Estimates for ideal, clean interfaces

ML-predicted r²SCAN+rVV10 run on TiN(001) on C-ended Ti3AlC(111) (antiperovskite structure) (remark: this method has passed no lab check, and failed one on pairs that react) finished: work of separation (WoS) = 2.4 J m⁻²
ML-predicted r²SCAN+rVV10 run on Fd-3m ZrW2(110) on R-3c Ga2O3(01-12) (remark: this method failed a lab check: work of separation) finished: work of interfacial separation = 2.96 J m⁻²
ML-predicted r²SCAN+rVV10 run on Ti (0001)/PrNbO4 (22-1) interface (remark: this method failed a lab check: work of separation) finished: work of interfacial separation = 2.61 J m⁻²
ML-predicted r²SCAN+rVV10 run on Pnma LaYO3(100) on F-43m CdSe(110) finished: work of interfacial separation = 1.1 J m⁻²
ML-predicted r²SCAN+rVV10 run on LaYO3 (100)/ThOS (001) interface finished: work of interfacial separation = 1.23 J m⁻²
ML-predicted r²SCAN+rVV10 run on NbGe2 (0001)/V2B3 (010) interface finished: work of interfacial separation = 4.31 J m⁻²
ML-predicted r²SCAN+rVV10 run on Pd (111)/TeO2 (101) interface (remark: this method failed a lab check: work of separation) finished: work of interfacial separation = 1.2 J m⁻²
ML-predicted r²SCAN+rVV10 run on Mo2GaC (0001)/Cr5B3 (112) interface finished: work of interfacial separation = 5.6 J m⁻²
ML-predicted r²SCAN+rVV10 run on MnSb (10-10)/PtS (101) interface (remark: this method failed a lab check: work of separation) finished: work of interfacial separation = 1.33 J m⁻²
ML-predicted r²SCAN+rVV10 run on Pnma SrNbO3(101) on Fm-3m CsF(100) (remark: this method failed a lab check: work of separation) finished: work of interfacial separation = 1.61 J m⁻²
ML-predicted r²SCAN+rVV10 run on Cu3Sn (100)/Rh2P (110) interface finished: work of interfacial separation = 2.81 J m⁻²
ML-predicted r²SCAN+rVV10 run on Pd (100)/hexagonal MoS2 (0001) interface (remark: this method failed a lab check: work of separation) finished: work of interfacial separation = 1.72 J m⁻²
ML-predicted r²SCAN+rVV10 run on TiAl (110)/K2PtS2 (011) interface (remark: this method failed a lab check: work of separation) finished: work of interfacial separation = 0.7 J m⁻²
ML-predicted r²SCAN+rVV10 run on RuP2 (010)/MgPdF6 (0001) interface finished: work of interfacial separation = 2.48 J m⁻²
ML-predicted r²SCAN+rVV10 run on P63/mmc MnBi(10-10) on R-3m Bi(01-12) finished: work of interfacial separation = 0.78 J m⁻²
ML-predicted r²SCAN+rVV10 run on Cr3C2 (001)/PrMg (100) interface finished: work of interfacial separation = 3.44 J m⁻²
ML-predicted r²SCAN+rVV10 run on WSi2 (001)/YRh2 (100) interface finished: work of interfacial separation = 4.33 J m⁻²
ML-predicted r²SCAN+rVV10 run on Pb(001) on MoB2(01−12) (rhombohedral MoB2 structure) (remark: this method has passed no lab check, and failed one on pairs that react) finished: work of separation (WoS) = 1.9 J m⁻²
ML-predicted r²SCAN+rVV10 run on LaZn5 (10-10)/ZrH2 (101) interface finished: work of interfacial separation = 1.93 J m⁻²
ML-predicted r²SCAN+rVV10 run on PbTe (110)/CsCuO (110) interface finished: work of interfacial separation = 0.31 J m⁻²
ML-predicted r²SCAN+rVV10 run on PtS2 (0001)/Mg2Ge (110) interface finished: work of interfacial separation = 0.75 J m⁻²
ML-predicted r²SCAN+rVV10 run on IrO2 (110)/Mo3Al2C (100) interface finished: work of interfacial separation = 4.03 J m⁻²
ML-predicted r²SCAN+rVV10 run on P-3m1 BaMg2Sb2(10-11) on P-3m1 SrMg2Bi2(10-11) finished: work of interfacial separation = 0.99 J m⁻²
ML-predicted r²SCAN+rVV10 run on Sr3As4 (110)/ZnGa2O4 (100) interface finished: work of interfacial separation = 1.62 J m⁻²